Surrogate-model predictions

## ferroelectric orthorhombic HfO2, nearest-neighbour pair of substitutional Y on the Hf site and the In_Hf substitutional defect
ML-estimated HSE06 results
pair binding energy at total charge +2: 0.66 eV